{"compound": "cubic KBaZrTaO₆", "space_group": "F4̄3m", "system": "calculated at 300 K", "method": "ML-DFT (r2SCAN)", "isotopically pure κph [W m⁻¹ K⁻¹]": 6.3}
{"compound": "triclinic NdMnWO₅", "space_group": "P1", "method": "ML-hybrid DFT (HSE06)", "remark": "4f levels left out", "estimated bandgap energy [eV]": 1.60}
{"compound": "hexagonal Y₂Ta₇TiGeC₉", "space_group": "P6₃mc", "method": "ML-r²SCAN, quasi-harmonic to first order", "r²SCAN orientation-averaged coefficient of linear thermal expansion at 300 K [ppm/°C]": 6.0}
{"compound": "Sr2Ag2NpS5", "space_group": "C2/m", "system": "(20-1) surface", "method": "ML-DFT (r2SCAN)", "valence band maximum below the vacuum level [eV]": 5.29}
{"compound": "orthorhombic CsPd₅Sb₃", "space_group": "Cmc2₁", "method": "ML-DFT (r2SCAN)", "resistivity ρ at 300 K [micro-ohm cm]": 72}
{"compound": "PrMn2", "space_group": "P63/mmc", "method": "ML-DFT (r2SCAN)", "K0 [GPa]": 49.3}
{"compound": "P6₃mc beryllium oxide (112̄0) covered by P4₃2₁2 zinc diphosphide (001)", "method": "ML-r²SCAN+rVV10", "remark": "this method failed a lab check", "work of interfacial separation [J/m²]": 0.42}
{"compound": "P2₁/m Nb₂Se₃(101̄) covered by Pnma molybdenum trioxide (100)", "method": "ML-r²SCAN+rVV10", "remark": "this method failed a lab check", "work of interfacial separation [J/m²]": 0.38}
{"compound": "KNaZrGeAs3", "space_group": "F-43m", "method": "ML-rev-vdW-DF2", "E_f [eV per atom]": -0.46}
{"compound": "molybdenum(110) in contact with lithium niobate (112̄0) (lithium niobate structure)", "method": "ML-r²SCAN+rVV10 with HSE06 band edges", "n-type SBH [eV]": 0.87}
{"compound": "Al₀.₅₆₂₅Ga₀.₄₃₇₅As₀.₈₇₅Sb₀.₁₂₅/In₀.₁₈₇₅Ga₀.₈₁₂₅As₀.₈₇₅P₀.₁₂₅ heterojunction, pseudomorphic on GaAs(110)", "method": "ML-HSE06 + spin-orbit coupling", "remark": "this method failed a lab check", "electron barrier from Al₀.₅₆₂₅Ga₀.₄₃₇₅As₀.₈₇₅Sb₀.₁₂₅ into In₀.₁₈₇₅Ga₀.₈₁₂₅As₀.₈₇₅P₀.₁₂₅ [eV]": -0.33}
{"compound": "tetragonal Ba₂FeMoO₈", "space_group": "I4̄", "method": "ML-DFT (r2SCAN)", "estimated bandgap energy [eV]": 1.71}
{"compound": "orthorhombic LaY₂BC₂", "space_group": "Cmcm", "method": "ML-DFT (r2SCAN)", "shear modulus [GPa]": 42.7}
{"compound": "rhombohedral Cd₄S₇", "space_group": "R3", "system": "Ba replacing Cd (BaCd)", "method": "ML-r²SCAN+rVV10 with HSE06 band edges", "remark": "further charges may be stable", "(1+/0) donor level above the valence band [eV]": 0.21}
{"compound": "monoclinic Ca₆Se₅S", "space_group": "C2/m", "system": "Li replacing Ca (LiCa)", "method": "ML-hybrid DFT (HSE06)", "remark": "further charges may be stable", "(0/1-) acceptor level above the valence band [eV]": 0.20}
{"compound": "monoclinic ordered Mg₂.₅Zn₀.₅P₂", "space_group": "Pm", "method": "ML-DFT (r2SCAN)", "isotopically pure average lattice thermal conductivity at 300 K (r2SCAN, BTE) [W m⁻¹ K⁻¹]": 1.82}
{"compound": "monoclinic MgCoF₅", "space_group": "P2₁/c", "method": "ML-hybrid DFT (HSE06)", "estimated bandgap energy [eV]": 4.18}
{"compound": "ZnSTe (Te fraction 0.4375)/gallium arsenide heterojunction, pseudomorphic on In₀.₄₁Al₀.₅₉As(110)", "method": "ML-HSE06 + spin-orbit coupling", "remark": "this method failed a lab check", "hole barrier from ZnS₀.₅₆₂₅Te₀.₄₃₇₅ into GaAs [eV]": -0.61}
{"compound": "monoclinic Ta₃Al₃S₄O₈", "space_group": "Pm", "method": "ML-DFT (r2SCAN)", "electronic contribution to the dielectric constant from r2SCAN": 4.91}
{"compound": "Mn5NiSn2", "space_group": "Amm2", "method": "ML-DFT (r2SCAN)", "shear modulus [GPa]": 42.1}
{"compound": "β-(Al₀.₇₅Ga₀.₂₅)₂O₃/β-Al₀.₂₅In₀.₂₅Ga₁.₅O₃ heterojunction, pseudomorphic on β-Al₀.₅Ga₁.₅O₃(001)", "method": "an ML model of a dielectric-dependent hybrid + spin-orbit coupling", "remark": "this method failed a lab check", "hole barrier from β-Al₁.₅Ga₀.₅O₃ into β-Al₀.₂₅In₀.₂₅Ga₁.₅O₃ [eV]": -0.33}
{"compound": "orthorhombic LaGaOS₂", "space_group": "Pca2₁", "method": "ML-DFT (r2SCAN)", "remark": "without LO-TO splitting", "top zone-centre optical mode [cm^-1]": 530}
{"compound": "Sn13Au2", "space_group": "P-1", "method": "ML-DFT (r2SCAN)", "plasma frequency [eV]": 4.72}
{"compound": "tetragonal Ni₂Co₃", "space_group": "I4/mmm", "system": "(107) surface plane", "method": "ML-DFT (r2SCAN)", "surface energy [J/m²]": 2.45}